Estimates, from a fitted model

For each compound: ML-estimated volume per atom V₀ [Å³]; ML-estimated melting temperature [kelvin]; ML-estimated heat of formation [eV/atom]; ML-estimated shear modulus [gigapascals]
KBiMo2H2O9 14.08, 860, -1.7, 17.7
W2In 17.33, 2100, 0.21, 100
GdRhO3 11.63, 2000, -2.5, 79
TbAl3Tl4O12 11.68, 1500, -2.1, 71
Li6Sb4Pb3S16 22.9, 870, -0.68, 14.9
Dy2TiGe2 21.1, 2000, -0.9, 58
CaP2O2F8 14.22, 570, -3.1, 12.6
Pr2Si2MoO10 13.07, 1700, -3.1, 52
Ba2P3HO9 14.39, 1200, -2.8, 26.4
RbAuN2 22.1, 740, 0.06, 10.6
ZnFe1.65Ga0.35O4 10.64, 1700, -1.8, 67
C5CaH7O7 9.84, 490, -1.0, 10.9
ZrCu2Se3 21.0, 1300, -0.9, 23.1
La3Si3Cl2 24.8, 1600, -1.5, 33.5
TiH10C10SBr 11.79, 500, -0.05, 4.89
SrScGaSiO6 12.13, 1900, -3.2, 69